Neural-network predictions for possibly hypothetical materials (not first-principles results)

AsGa4S10Tl3 (space group P1) was studied in ML-r²SCAN, where its r2SCAN-calculated ε_inf equals 5.9.

Within ML-r2SCAN and r2SCAN+rVV10, C6H4Cu2N2O2 (space group Ama2) is found to have a high-frequency relative permittivity of 3.9.

Within ML-r²SCAN, calcium metaborate (CaB2O4) (space group I4_1/a) is found to have a r2SCAN-calculated ε_inf of 2.9.

C6H8N6O4 (space group Imma) was studied in ML-r²SCAN, where its high-frequency relative permittivity equals 2.8.

Within ML-HSE06, Ag4Se4Si (space group I-4) is found to have a high-frequency relative permittivity of 7.2.

Within ML-r²SCAN, Na8Al6Si6O24S (space group P23) is found to have a high-frequency relative permittivity of 2.3.

Within ML-HSE06, on the structure from r2SCAN+U, La2CuNiO5 (space group C2/c) is found to have a high-frequency relative permittivity of 4.8.

Within ML-HSE06, on the structure from r2SCAN+U, monoclinic La2MnNiO6 is found to have a high-frequency dielectric constant (HSE06) of 5.7.

Within ML-r2SCAN and r2SCAN+rVV10, CaHgSe2 (space group I-42d) is found to have a high-frequency relative permittivity of 5.9.

Within ML-r²SCAN, CaSeO4 (space group P3121) is found to have a r2SCAN-calculated ε_inf of 2.8.

Within ML-HSE06, Ba4ZrS6 (space group R-3c) is found to have a high-frequency relative permittivity of 5.3.

rubidium trisulfide (Rb2S3) (space group Cmcm) was studied in ML-r²SCAN, where its r2SCAN-calculated ε_inf equals 3.6.

CaNiSc4O8 (space group I-42m) was studied in ML-HSE06, where its high-frequency relative permittivity equals 3.9.

Within ML-r2SCAN+U and HSE06, MnO4TeZr (space group Pnma) is found to have a high-frequency relative permittivity of 4.8.

Within ML-r2SCANh, Ga2GeN4Zn (space group I-42m) is found to have a high-frequency relative permittivity of 5.3.

Within ML-HSE06, cobalt antimonate (CoSb2O6) (space group P-1) is found to have a high-frequency relative permittivity of 4.0.

LiSr3NbO6 (space group R-3c) was studied in ML-HSE06, where its high-frequency relative permittivity equals 3.6.

Within ML-r²SCAN, Li4S4Zr (space group C2/m) is found to have a r2SCAN-calculated ε_inf of 5.4.

GeO8Ti3 (space group P3_221) was studied in ML-HSE06, where its high-frequency relative permittivity equals 3.3.

Within ML-r²SCAN, CoO4Si (space group I-4) is found to have a r2SCAN-calculated ε_inf of 3.8.

Within ML-HSE06, Bi2CClCs5O8 (space group P-1) is found to have a high-frequency relative permittivity of 2.9.

KS6TeV (space group P2_1/c) was studied in ML-r²SCAN, where its r2SCAN-calculated ε_inf equals 6.5.

Ca3O6S (space group P2_1/c) was studied in ML-r²SCAN, where its r2SCAN-calculated ε_inf equals 3.3.

ordered Ra2SrHf2.5Ti0.5O9 (space group P-3m1) was studied in ML-r²SCAN, where its high-frequency relative permittivity equals 4.6.

Within ML-r²SCAN, Li2BaSn2Te4 (space group R-3m) is found to have a high-frequency relative permittivity of 10.

CuO5Sr4 (space group Cmcm) was studied in ML-B3LYP, where its high-frequency relative permittivity equals 3.8.

Within ML-r2SCAN and r2SCAN+rVV10, BaO5Sr2Ti (space group P4/ncc) is found to have a high-frequency relative permittivity of 3.9.

BeGa2O4 (space group P2_1/m) was studied in ML-HSE06, where its high-frequency relative permittivity equals 3.4.

calcium disulfide (CaS2) (space group Pa-3) was studied in ML-r²SCAN, where its r2SCAN-calculated ε_inf equals 4.3.

Within ML-HSE06, Al2PdO5 (space group Pm) is found to have a high-frequency relative permittivity of 4.7.

Within ML-r²SCAN, CdInLi2Se5Si (space group P2/m) is found to have a r2SCAN-calculated ε_inf of 6.3.

Hf14MoO32Zr (space group P1) was studied in ML-HSE06, where its high-frequency relative permittivity equals 4.5.